Machine-learning estimates, not calculations

[surrogate r²SCAN+rVV10] CaO (110)–Ir (111) interface (remark: this method failed a lab check: a work of adhesion's change between two substrates): work of separation = 1.67 J/m²
[surrogate r²SCAN+rVV10] Ni (111) [Fm-3m]/SrTe (100) [Fm-3m] interface (remark: this method failed a lab check: work of separation): work of separation = 1.3 J/m²
[surrogate r²SCAN+rVV10] Pnma ZrPtGe(100) on P213 PtAl(100): work of separation = 3.49 J/m²
[surrogate r²SCAN+rVV10] LaH2 (111) [Fm-3m]/Nb3B4 (001) [Immm] interface: work of separation = 2.42 J/m²
[surrogate r²SCAN+rVV10] Hf2S (0001) [P6_3/mmc]/Ta2Se (001) [P4/nmm] interface: work of separation = 1.97 J/m²
[surrogate r²SCAN+rVV10] Ag (100) [Fm-3m]/KTaO3 (100) [Pm-3m] interface (remark: this method failed a lab check: work of separation): work of separation = 0.45 J/m²
[surrogate r²SCAN+rVV10] AuSn (10-11) [P6_3/mmc]/YSi2 (10-10) [P6/mmm] interface: work of separation = 1.75 J/m²
[surrogate r²SCAN+rVV10] P21/m HfSe3(001) on P63mc InN(10-10): work of separation = 0.53 J/m²
[surrogate r²SCAN+rVV10] Ti (0001) [P6_3/mmc]/Ti2O3 (0001) [R-3c] interface: work of separation = 3.59 J/m²
[surrogate r²SCAN+rVV10] PtCoO2 (11-20) [R-3m]/Tc (0001) [P6_3/mmc] interface: work of separation = 3.53 J/m²
[surrogate r²SCAN+rVV10] InNbO4 (110) [P2/c]/BeSe (110) [F-43m] interface: work of separation = 1.55 J/m²
[surrogate r²SCAN+rVV10] Rh(001) on TaB(111) (CrB structure) (remark: this method has passed no lab check, and failed one on pairs that react): work of separation = 5.81 J/m²
[surrogate r²SCAN+rVV10] CdCN2 (01-12) [R-3m]/TiNiSn (110) [F-43m] interface: work of separation = 1.64 J/m²
[surrogate r²SCAN+rVV10] Ni3Sn4 (001) [C2/m]/YCo5 (10-10) [P6/mmm] interface: work of separation = 3.1 J/m²
[surrogate r²SCAN+rVV10] P-6m2 WC(10-11) on R-3m NaInS2(10-14) (remark: this method failed a lab check: work of separation): work of separation = 2.08 J/m²
[surrogate r²SCAN+rVV10] Cmc21 ZrGeTe4(010) on Fd-3m Si(110): work of separation = 0.84 J/m²
[surrogate r²SCAN+rVV10] C (111) [Fd-3m]/PbTe (111) [Fm-3m] interface: work of separation = 1.28 J/m²
[surrogate r²SCAN+rVV10] CaZrO3 (001)–Sb (0001) interface (remark: this method failed a lab check: a work of adhesion's change between two substrates): work of separation = 0.36 J/m²
[surrogate r²SCAN+rVV10] YH2 (110) [Fm-3m]/Sr2Ge (100) [Pnma] interface (remark: this method failed a lab check: work of separation): work of separation = 1.27 J/m²
[surrogate r²SCAN+rVV10] PtIn2 (110) [Fm-3m]/ScGe (001) [Cmcm] interface: work of separation = 1.73 J/m²
[surrogate r²SCAN+rVV10] Pd2Si (11−21)–Cu (111) interface (remark: this method has passed no lab check, and failed one on pairs that react): work of separation = 2.85 J/m²
[surrogate r²SCAN+rVV10] AuSn4 (010) [Ccce]/CuAlO2 (11-20) [R-3m] interface (remark: this method failed a lab check: work of separation): work of separation = 0.68 J/m²
[surrogate r²SCAN+rVV10] SrAg5 (0001) [P6/mmm]/MoS2 (0001) [P6_3/mmc] interface (remark: this method failed a lab check: work of separation): work of separation = 0.93 J/m²
[surrogate r²SCAN+rVV10] Pt2B (0001) [P6_3/mmc]/Cu2CdGeTe4 (001) [I-42m] interface (remark: this method failed a lab check: work of separation): work of separation = 1.72 J/m²